Machine-learning estimates, not calculations

When a complex of the K interstitial and the Mn interstitial (K_i–Mn_i) in beta-silicon nitride is calculated with surrogate HSE06 hybrid DFT, the E_bind ((K_i-Mn_i)^{••} from K_i^{•} + Mn_i^{•}, positive means attraction) is -0.27 eV. We ran ML-HSE06 hybrid DFT on a complex of a W-on-Mo substitution and the vanadium interstitial in 2H-molybdenum disulphide [P6_3/mmc] and found that its E_bind (neutral pair from neutral constituents, positive means attraction) is 0.06 eV. We ran ML-HSE06 hybrid DFT on Na on Zr's site next to Zr on Si's site in ZrSiO4 [I41/amd] (remark: shallow levels aren't counted) and found that its charge-state transition level (-/0) referenced to the VBM is 0.97 eV. When a complex of a Na-on-Al substitution and a Zn-on-Al substitution (Na_Al–Zn_Al) in aluminum nitride is calculated with ML-predicted HSE06 hybrid DFT, the E_bind (neutral pair from neutral constituents, positive means attraction) is 0.52 eV. When Hf on Ga's site next to Li on Ga's site in wurtzite GaN [P63mc] is calculated with estimated HSE06 hybrid DFT (remark: shallow levels aren't counted), the charge-state transition level (0/+) referenced to the VBM is 0.13 eV. We ran ML-predicted HSE06 hybrid DFT on a complex of a Mo-on-Si substitution and the Cu interstitial (Mo_Si–Cu_i) in hafnon (hafnium orthosilicate) (remark: shallow levels aren't counted) and found that its charge-state transition level (0/+) under the CBM is 2.23 eV. We ran ML-HSE06 hybrid DFT on a complex of Ag at a substitutional site and the Cr interstitial (Ag_Si–Cr_i) in silicon (remark: shallow levels aren't counted) and found that its charge-state transition level (-/0) referenced to the VBM is 0.89 eV. We ran ML-predicted HSE06 hybrid DFT on a complex of a Cd-on-Al substitution and a Re-on-Al substitution (Cd_Al–Re_Al) in alpha-aluminum oxide and found that its E_bind ((Cd_Al-Re_Al)^{••} from Cd_Al′ + Re_Al^{•••}, positive means attraction) is 1.44 eV. We ran ML-HSE06 hybrid DFT on P on O's site next to a vacancy of Ti in rutile TiO2 [P42/mnm] and found that its E_bind (E_F at midgap, positive means attraction) is 3.35 eV. When a complex of an As-on-Hf substitution and a Ta-on-Hf substitution (As_Hf–Ta_Hf) in hafnia [Pca2_1] is calculated with surrogate HSE06 hybrid DFT (remark: shallow levels aren't counted), the charge-state transition level (3-/2-) referenced to the VBM is 5 eV. When a complex of a B-on-In substitution and a Sc-on-In substitution (B_In–Sc_In) in c-indium(III) oxide is calculated with ML-estimated HSE06 hybrid DFT (remark: shallow levels aren't counted), the charge-state transition level (0/+) referenced to the VBM is 0.78 eV. When a complex of a Cl-on-O substitution and the Cu interstitial (Cl_O–Cu_i) in β-gallium(III) oxide is calculated with ML-predicted HSE06 hybrid DFT, the E_bind (neutral pair from neutral constituents, positive means attraction) is 0.77 eV. We ran estimated HSE06 hybrid DFT on a complex of a Nb-on-Zn substitution and a Si-on-Zn substitution (Nb_Zn–Si_Zn) in zinc(II) selenide and found that its E_bind ((Nb_Zn-Si_Zn)^{×} from Nb_Zn^{×} + Si_Zn^{×}, positive means attraction) is 0.42 eV. We ran ML-HSE06 hybrid DFT on a complex of a Mo-on-B substitution and the Cl interstitial (Mo_B–Cl_i) in boron nitride [F-43m] and found that its E_bind (E_F at midgap, positive means attraction) is 0.69 eV. When Lu migration by the interstitial mechanism in BeO [P63mc] (wurtzite, charge +3) is calculated with ML-predicted r2SCAN meta-GGA, the migration barrier is 2.18 eV. We ran estimated HSE06 hybrid DFT on a complex of a Ta-on-Ga substitution and the Na interstitial (Ta_Ga–Na_i) in IGZO [P2/m] (long-range-ordered alloy) and found that its E_bind (neutral pair from neutral constituents, positive means attraction) is -0.56 eV.